ML estimates for real and hypothetical materials:

Task: estimate the ML-HSE06 result for IrScO4 (No. 13).
Answer: estimated band gap 1.27 eV

Q: What does ML-r2SCAN with HSE06 band edges give for ScCo on diamond(110) (remark: this method failed a lab check)?
A: The electron barrier is 4.22 eV.